* V2FeAl in Cmcm: ML-r2SCAN, quasi-harmonic to first order average linear CTE at 300 K (r2SCAN) 9.4 ppm/°C
* In-Cu compound InCu3 in P63/mmc: ML-r2SCAN, quasi-harmonic to first order average linear CTE at 300 K (r2SCAN) 19.0 ppm/°C
* Be3Zn3B2Se4S5 in C2/c: ML-r2SCAN+rVV10 mean linear CTE at 300 K 6.9 ppm/°C
* Ba3I2O8 in R-3m: ML-r2SCAN+rVV10, quasi-harmonic to first order average linear CTE at 300 K (r2SCAN) 19.8 ppm/°C
* calcium gold oxide (CaAu2O4) in I41/amd: ML-r2SCAN, quasi-harmonic to first order average linear CTE at 300 K (r2SCAN) 8.5 ppm/°C
* dysprosium yttrium sulfide (Dy3Y2S7) in C2/m: ML-r2SCAN, quasi-harmonic to first order average linear CTE at 300 K (r2SCAN) 10.3 ppm/°C
* lanthanum titanium nitride (LaTi3N4) in P63/mmc: ML-r2SCAN, quasi-harmonic to first order average linear CTE at 300 K (r2SCAN) 8.7 ppm/°C
* Nb3Al2Sc in P4132: ML-r²SCAN mean linear CTE at 300 K 7.5 ppm/°C
* Mg2TiSnO6 in P1: ML-r2SCAN, quasi-harmonic to first order average linear CTE at 300 K (r2SCAN) 7.6 ppm/°C
* zinc tin selenide (ZnSnSe2) in I-42d: ML-r2SCAN+rVV10 mean linear CTE at 300 K 8.3 ppm/°C
* hafnium tantalum carbide (HfTa2C3) in P63/mcm: ML-r2SCAN, quasi-harmonic to first order average linear CTE at 300 K (r2SCAN) 5.3 ppm/°C
* calcium hafnium oxide (Ca2HfO4) in Pmc21: ML-r²SCAN mean linear CTE at 300 K 9.8 ppm/°C
* iron titanium nitride (FeTi2N3) in P21/m: ML-r²SCAN mean linear CTE at 300 K 8.0 ppm/°C
* AlCrGa10Ir12 in Cmmm: ML-r2SCAN, quasi-harmonic to first order average linear CTE at 300 K (r2SCAN) 8.9 ppm/°C
* cobalt nickel boride (CoNiB) in P4/mbm: ML-r2SCAN, quasi-harmonic to first order average linear CTE at 300 K (r2SCAN) 9.8 ppm/°C
* niobium indium antimonide (Nb5InSb2) in I4mm: ML-r2SCAN, quasi-harmonic to first order average linear CTE at 300 K (r2SCAN) 8.1 ppm/°C